| Crystal | Space group | Case | Theory | Remark | Result |
|---|---|---|---|---|---|
| stillwellite-type NdSiBO₅ | P3₁ | silicon antisite on the boron site, in the growth limit that most favours this defect | ML-r²SCAN with HSE06 band edges | further charges may be stable | formation energy with Fermi level in mid gap 0.44 eV |
| LiSc₁₀Be₆Ga₈Ir₂ | P4/mmm | - | ML-r2SCAN meta-GGA | - | plasma frequency 2.56 eV |
| non-crystalline Ga₆Ge₂₄Si₅Te₆₅ (at.%) | - | - | ML-r²SCAN+D3 | a learned potential made the glass | predicted gap without tail states 0.98 eV |
| CdSe₀.₁₈₇₅Te₀.₈₁₂₅/Hg₀.₂₅Cd₀.₆₂₅Mg₀.₁₂₅Te (substrate: CdTe(001)) | - | - | ML-HSE06+SOC | this method failed a lab check | hole barrier from the first layer into the second -0.10 eV |
| Ce₁₅TcO₁₆C₄S₈ | Pm | - | ML-r2SCAN meta-GGA | - | shear modulus 46.2 GPa |
| a-Co₈₃Nb₆P₁₁ (at.%) | - | - | ML-r2SCAN meta-GGA | a learned potential made the glass; the modulus is about 15% above a fully relaxed glass's | Young's modulus 161 GPa |
| MoTe | P6₃/m | - | ML-r2SCAN meta-GGA | - | plasma frequency 1.17 eV |
| TiSnGeO₆ | P3̄1c | - | ML-r2SCAN meta-GGA | - | energy of formation -2.29 eV/atom |
| CuNi₇AgAs₈Au₇ | P6̄m2 | (0001) slab | ML-r2SCAN meta-GGA | - | surface energy 0.64 J/m2 |
| ScMgGa2O6 | C2/c | - | ML-r2SCAN meta-GGA | - | bulk modulus 139 GPa |
| non-crystalline Ga₂O₃-Al₂O₃ (molar ratio 89:11) | - | - | ML-r²SCAN+rVV10 | a learned potential made the glass | density 5.04 g/cm³ |
| ZnAs₂ | P4₁2₁2 | (0 0 1) slab | ML-r2SCAN meta-GGA | - | surface energy 0.51 J/m2 |